Neural-network predictions (not calculations)

When the ZrN(100)/monolayer PtTe2 junction is calculated with ML-r2SCAN+rVV10, the unrelaxed work of separation is 1.38 J/m².